Q: What does ML-r²SCAN+rVV10 give for the (01-15) BeHf2N2Se2 surface (R-3m)?
A: The ionization energy is 5.52 eV.

Task: estimate the ML-r2SCAN meta-GGA result for the (0 1 0) beta-calcium tetraborate surface.
Answer: ionization energy 6.59 eV

Task: estimate the ML-r2SCAN meta-GGA result for the (111) surface of NaInS2 (C2/c).
Answer: ionization energy 5.51 eV

Task: estimate the ML-r²SCAN+rVV10 result for the (0 0 1) LuPSe4 surface (P-1).
Answer: ionization energy 6.17 eV

Task: estimate the ML-r²SCAN+U+rVV10 result for the (01-11) K6NiSi2O8 surface (P3m1).
Answer: ionization energy 3.04 eV

Task: estimate the ML-r²SCAN+rVV10 result for the (011) surface of K3(SH)S (P21/c).
Answer: ionization energy 2.93 eV

Q: What does ML-r2SCAN meta-GGA give for the (20-1) surface of Cs2TiSe3 (C2/m)?
A: The ionization energy is 4.13 eV.

Q: What does ML-r²SCAN+rVV10 give for the (1 0 0) surface of SeOF2 (seleninyl fluoride) (Pca2_1)?
A: The ionization energy is 8.55 eV.

Q: What does ML-r2SCAN meta-GGA give for the (0 1 1) Mg3Al2Ge3O12 surface (P-1)?
A: The ionization energy is 7.11 eV.

Task: estimate the ML-r2SCAN meta-GGA result for the (11-20) surface of Cu3TaTe3Se (R3m).
Answer: ionization energy 4.63 eV

Q: What does ML-r²SCAN+rVV10 give for the (2 0 1) YAl2Zn2CrS8 surface (C2/m)?
A: The ionization energy is 5.86 eV.

Q: What does ML-r²SCAN+U+rVV10 give for the (110) surface of La4PdO8 (C2/m)?
A: The ionization energy is 3.69 eV.

Task: estimate the ML-r2SCAN meta-GGA result for the (0 1 0) Ba10V5Bi3Rh2O30 surface (Pmn2_1).
Answer: ionization energy 3.89 eV

Task: estimate the ML-r²SCAN+rVV10 result for the (1 0 1) KNaCa4Sb2O2 surface (P4/mmm).
Answer: ionization energy 2.52 eV

Task: estimate the ML-r2SCAN meta-GGA result for the (1 1 5) Na6Mg3Cr2Ag6F24 surface (Cc).
Answer: ionization energy 5.23 eV

Task: estimate the ML-r2SCAN meta-GGA result for the (1 0 0) NaAlTe2 surface (Pna2_1).
Answer: ionization energy 5.38 eV

Q: What does ML-r²SCAN+rVV10 give for the (01-18) Cs2HfTi2O6 surface (R-3m)?
A: The ionization energy is 2.04 eV.

Task: estimate the ML-r²SCAN+U result for the (1 0 -1) Bi2MnSnO6 surface (P2_1).
Answer: ionization energy 4.68 eV

Q: What does ML-r2SCAN meta-GGA give for the (110) surface of YVO4 (I41/a)?
A: The ionization energy is 7.35 eV.

Q: What does ML-r²SCAN+rVV10 give for the (1 3 -1) InGaSeS2 surface (P1)?
A: The ionization energy is 6.31 eV.

Task: estimate the ML-r2SCAN meta-GGA result for the (1 1 -1) Sb3NbO6 surface (P-1).
Answer: ionization energy 4.67 eV

Q: What does ML-r²SCAN+rVV10 give for the (021) surface of La2P3N7 (C2/c)?
A: The ionization energy is 5.10 eV.

Task: estimate the ML-r2SCAN meta-GGA result for the (1 0 -2) Rb3SmF6 surface (P2_1/c) (remark: 4f levels left out).
Answer: ionization energy 6.81 eV

Q: What does ML-r²SCAN+D4 give for the (1 0 0) Bi2TeS2 surface (P4/nmm)?
A: The ionization energy is 5.17 eV.